# Approximate values from a learned model for materials that may not exist (not simulated directly)

[ML-r2SCAN+rVV10 with HSE06 band edges] Zn(0001) on SrF2(111) (fluorite structure): electron barrier height = 3.39 eV
[ML-r2SCAN+rVV10] amorphous In0.38Ga0.36Ba0.26O1.37 (remark: a learned potential made the glass): per-atom formation energy = -2.17 eV atom⁻¹
[ML-r2SCAN with HSE06's shift] amorphous SiBOxNy (Si:B = 80:20, O:N = 64:36) (remark: a learned potential made the glass; this method failed a lab check): estimated band gap energy by the Tauc method = 5.35 eV
[ML-r2SCAN+rVV10] RuIn3(101) (P42/mnm)/IrP3(110) (Im-3), fit 2 (remark: this method failed a lab check): W_sep = 2.30 J/m^2
[ML-r2SCAN+rVV10] Os3Au2SO16 (C2/m): hole eff. mass = 3.6 m_0
[ML-r2SCAN meta-GGA] (Gd,Ba)Ox-inserted amorphous SiO2/HfO2 (inserted cations: 75% Gd, 25% Ba) (remark: a learned potential made the glass; this method failed a lab check; the HfO2 is largely crystalline): threshold voltage shift = -0.748 V
[ML-r2SCAN+rVV10] amorphous Ta49Ba34Fe17 oxide (remark: a learned potential made the glass): Young's modulus = 61 GPa
[ML-r2SCAN+rVV10] Pd(111)/TiSi(110) (remark: this method failed a lab check): W_sep = 4.11 J/m^2